Estimates, from a fitted model

Columns: ML-estimated volume per atom [Å³/atom]; ML-estimated formation enthalpy [eV per atom]; ML-estimated bulk modulus [GPa]; ML-estimated Debye temperature [kelvin]; ML-estimated highest phonon frequency [cm⁻¹]
SrY₂CuO₅ | 13.2 -3.1 133 450 689
Nb2Te4Br10O | 31 -0.8 13.9 131 527
C₁₆H₂₂Cl₀.₆Br₁.₄I₄N₂Pb | 14.0 -0.09 10.5 175 3295
MgCr₂Al₂₀ | 16.3 -0.10 91 468 385
Eu₂Ge₅Pd₃ | 19.3 -0.74 88 250 240
Ni6Se | 11.7 -0.11 171 376 283
EuBr₂ | 32 -2.4 28.8 162 146
SrYb₂Ge₃O₁₀ | 13.3 -2.8 120 411 882
Al3Pb10Br3O13 | 19.7 -1.7 30.5 185 815
Hf₂AgPdF₁₁ | 15.4 -3.1 41.6 231 678
CdSbSe₂I | 29 -0.44 29.4 159 214
Sr₅SeO₄ | 20 -2.9 73 339 340
Y₅Fe₄Ga₆Mg₅Al₁₂ | 17.9 -0.40 88 418 364
Nd₃HoS₄ | 23 -2.3 84 261 276
triclinic TlH₂C₃N (space group P1̄) | 13.5 0.16 16.2 188 3042
Ca₂Fe₂H₂OF₁₀ | 12.0 -2.9 52 395 1391
Co₆NiGe₅ | 12.4 -0.25 179 410 328
La2.9Ca0.1Te4 | 32 -1.8 58 194 160
RhHf₀.₀₄Te₅.₉₆Br₃ | 31 -0.34 22.8 151 234
SnIrCu | 15.8 -0.15 155 266 236
P₈Ag₅ | 18.9 -0.07 68 268 446
monoclinic BiN₆Cl₅O₈ (space group P2₁/c) | 18.5 -0.24 11.4 174 1759
H₉C₇BrNCl | 11.5 -0.11 10.1 220 3161
K₃ZnO₂ | 21 -1.4 34.3 268 467